Predictions of a model fitted to DFT for materials that may not exist (not first-principles results).

La3Se4 on SiGe(100); ML-r2SCAN with HSE06 band edges (remark: this method failed a lab check); p-type barrier height: 0.66 eV
CrP2 on Ge(110); ML-r2SCAN with HSE06 band edges (remark: this method failed a lab check); p-type barrier height: 0.12 eV